Surrogate-model predictions

CuPd(110) on Si-ended Mo3Si(110) (A15 structure) | estimated r2SCAN+rVV10 (remark: this method has passed no lab check, and failed one on pairs that react) | interfacial cleavage energy 3.8 J/m²
Ti3AlC (100) on TaN (11-20) (P-62m) | estimated r2SCAN+rVV10 | work of separation (WoS) 3.95 J/m²
Pm-3m NbO(100) on Fm-3m Au(111) | estimated r2SCAN+rVV10 | work of separation (WoS) 3.11 J/m²
FePt (001) on Os (0001) | estimated r2SCAN+rVV10 | work of separation (WoS) 5.48 J/m²
SmRh (110) on Lu2Ti2O7 (110) | estimated r2SCAN+rVV10 (remark: this method failed a lab check: work of separation) | work of separation (WoS) 1.64 J/m²
CsAu (110) on Ba3MgNb2O9 (11-20) | estimated r2SCAN+rVV10 | work of separation (WoS) 0.8 J/m²
Ta2Se (001) on MoB (001) | estimated r2SCAN+rVV10 | work of separation (WoS) 0.68 J/m²
RbSmO2 (0001) on PbBrF (001) | estimated r2SCAN+rVV10 | work of separation (WoS) 0.22 J/m²
Ta2Ni (101) on Pb (100) | estimated r2SCAN+rVV10 | work of separation (WoS) 2.56 J/m²
MoN (10−11) with a Zr (0001) overlayer | estimated r2SCAN+rVV10 (remark: this method has passed no lab check, and failed one on pairs that react) | interfacial cleavage energy 4.5 J/m²
Ag(001) on La2SiO5(100) (X1 oxyorthosilicate structure) | estimated r2SCAN+rVV10 (remark: this method failed a lab check: a work of adhesion's change between two substrates) | interfacial cleavage energy 0.76 J/m²
TiSi (210) on cubic BN (100) | estimated r2SCAN+rVV10 (remark: this method failed a lab check: work of separation) | work of separation (WoS) 2.6 J/m²
Pd (110) on TiAl3 (112) | estimated r2SCAN+rVV10 | work of separation (WoS) 4.29 J/m²
Ta4AlC3 (0001) on Sr (10-11) | estimated r2SCAN+rVV10 | work of separation (WoS) 2.01 J/m²
P42/mnm IrO2(100) on Im-3m Mo(100) | estimated r2SCAN+rVV10 | work of separation (WoS) 4.94 J/m²
Os (0001) on hexagonal YSi2 (10-10) | estimated r2SCAN+rVV10 | work of separation (WoS) 3.93 J/m²
Ta3Al2C (110) on Y2Ti2O7 (110) | estimated r2SCAN+rVV10 (remark: this method failed a lab check: work of separation) | work of separation (WoS) 1.91 J/m²
P63/mmc Ti3SiC2(0001) on P-31m Ta2N(0001) | estimated r2SCAN+rVV10 | work of separation (WoS) 6.21 J/m²
TiAlN2 (001) [rock salt (100)] on LuRh2 (110) | estimated r2SCAN+rVV10 | work of separation (WoS) 3.14 J/m²
R-3m CaGa2As2(10-14) on Pnma TlAgTe(100) | estimated r2SCAN+rVV10 | work of separation (WoS) 0.64 J/m²
P-6m2 NbN(10-10) on Pm-3n Nb3Te(100) | estimated r2SCAN+rVV10 | work of separation (WoS) 2.95 J/m²
PdTe (10-10) on FeNi3 (111) | estimated r2SCAN+rVV10 | work of separation (WoS) 2.28 J/m²
Ti3Ge (110) on Li (110) | estimated r2SCAN+rVV10 | work of separation (WoS) 1.67 J/m²
hexagonal NbN (10-10) on CoGe2 (111) | estimated r2SCAN+rVV10 | work of separation (WoS) 1.45 J/m²
Be(0001) on ZrC(110) (rock salt structure) | estimated r2SCAN+rVV10 (remark: this method has passed no lab check, and failed one on pairs that react) | interfacial cleavage energy 3.93 J/m²
P63/mmc Hf2S(10-12) on P63/mmc Zr(10-10) | estimated r2SCAN+rVV10 | work of separation (WoS) 3.48 J/m²
Pm-3n Nb3Ge(100) on P-3m1 CaMg2As2(0001) | estimated r2SCAN+rVV10 (remark: this method failed a lab check: work of separation) | work of separation (WoS) 1.84 J/m²
P6/mmm NdGa2(0001) on Fm-3m Cu(100) | estimated r2SCAN+rVV10 | work of separation (WoS) 2.7 J/m²
Nb5N6 (10-10) on Hf3Ge2 (100) | estimated r2SCAN+rVV10 | work of separation (WoS) 4.29 J/m²
VNi3 (001) on CaMg2Bi2 (0001) | estimated r2SCAN+rVV10 (remark: this method failed a lab check: work of separation) | work of separation (WoS) 2 J/m²
Fm-3m LaS(100) on I4/mcm Mo5Si3(101) | estimated r2SCAN+rVV10 | work of separation (WoS) 1.9 J/m²
TaNi2 (001) on Ag3PS4 (010) | estimated r2SCAN+rVV10 (remark: this method failed a lab check: work of separation) | work of separation (WoS) 2.51 J/m²